These calculated values have been blurred a little, so none is exact

Within approximate hybrid DFT (HSE06), a tellurium substitutional paired with a fluorine interstitial defect in c-Si is found to have a pairing energy ((Te_Si-F_i)⁰ formed from Te_Si⁺ + F_i⁻, positive = bound) of 1.17 eV.

P on Si's site next to Si on Hf's site in HfSiO4 (I41/amd) was studied in approximate hybrid DFT (HSE06), where its pairing energy ((P_Si-Si_Hf)⁺ formed from P_Si⁺ + Si_Hf⁰, positive = bound) equals 1.15 eV.

Within approximate hybrid DFT (HSE06), a sulfur-on-carbon substitution paired with a carbon interstitial in 4H-SiC (remark: S_C–C_i(+3) is lower with its parts further apart; the host may rearrange around S_C–C_i(+3)) is found to have a pairing energy ((S_C-C_i)³⁺ formed from S_C²⁺ + C_i⁺, positive = bound) of -1.88 eV.

An aluminum-on-zinc substitution paired with a gallium monovacancy in InGaZnO4 (P2/m) (ordered mixed crystal) was studied in approximate hybrid DFT (HSE06) (remark: Al_Zn–v_Ga(-2) can rearrange into a lower defect; Al_Zn–v_Ga can rearrange into a lower defect; v_Ga can rearrange into a lower defect), where its pairing energy ((Al_Zn-V_Ga)²⁻ formed from Al_Zn⁺ + V_Ga³⁻, positive = bound) equals 1.01 eV.

A magnesium-on-hafnium substitution paired with a tin-on-hafnium substitution in baddeleyite-type HfO2 was studied in approximate hybrid DFT (HSE06) (remark: the host may rearrange around Mg_Hf–Sn_Hf(+2); the host may rearrange around Mg_Hf(+1)), where its pairing energy ((Mg_Hf-Sn_Hf)²⁺ formed from Mg_Hf⁺ + Sn_Hf⁺, positive = bound) equals 0.51 eV.

A carbon-on-oxygen substitution paired with a gallium-on-aluminum substitution in corundum (Al2O3) was studied in approximate hybrid DFT (HSE06), where its pairing energy (neutral defects, positive = bound) equals 0.62 eV.